These calculated values have been blurred a little, so none is exact

approximate r2SCAN run on La2O3 [P-3m1], migration of interstitial Cl, hexagonal, charge -1 (remark: In r2SCAN a form with the displaced host atom further from the guest, or the host further rearranged, lies up to 0.4 eV below the lowest compact form) finished: long-range migration barrier (within the (0 0 1) plane) = 0.55 eV
approximate r2SCAN run on HfO2, S on O moving with a neighbouring V_O in charge state 0, monoclinic finished: migration energy (within the (1 0 0) plane) = 3.61 eV
approximate r2SCAN run on TiO2 [P42/mnm], He interstitial with charge 0, rutile finished: activation energy for migration (along [0 0 1]) = 0.24 eV
approximate r2SCAN run on BN [P63/mmc], As migration by the interstitial mechanism, hexagonal, charge -1 finished: hopping barrier for long-range diffusion (within the (0 0 1) plane) = 0.37 eV
approximate HSE06 run on rutile GeO2, Sn_i^+2 (remark: r2SCAN's barrier changed by -0.31 eV from the smaller supercell to the larger, so it may not be converged in the cell's size; In r2SCAN, at the highest saddle, a mostly filled level lies 0.25 eV above the host's conduction edge, so with that method's gap the defect may not hold this charge there) finished: energy barrier for diffusion (excluding formation) (within the (0 0 1) plane) = 3.39 eV
approximate r2SCAN run on Si [Fd-3m], Sb_Si–V_Si complex, q = +1, diamond-cubic finished: migration energy (in all three dimensions) = 1.39 eV
approximate r2SCAN run on SiGe [F-43m], Ca_int in charge state +2, ordered zinc-blende finished: migration barrier (in all three dimensions) = 1.51 eV
approximate r2SCAN run on Al2O3 [R-3c], +1 state of mobile interstitial H, corundum finished: rate-limiting migration barrier (in all three dimensions) = 0.77 eV
approximate r2SCAN run on zinc-blende ZnS, Co interstitial [+1], unpaired electrons: 2 finished: activation energy for migration (in all three dimensions) = 0.44 eV
approximate r2SCAN run on ZrN, As(N) diffusing via V(N), rock-salt finished: migration barrier (in all three dimensions) = 3.57 eV
approximate r2SCAN run on Y3Al5O12 [Ia-3d], Cl(i) carrying total charge -1, garnet (remark: In r2SCAN a form with the displaced host atom further from the guest, or the host further rearranged, lies up to 0.7 eV below the lowest compact form) finished: activation energy for migration (along [1 -1 1]) = 1.27 eV
approximate HSE06 run on YOF [R-3m], interstitial Be diffusion, rhombohedral, charge +2 finished: migration barrier (within the (0 0 1) plane) = 0.55 eV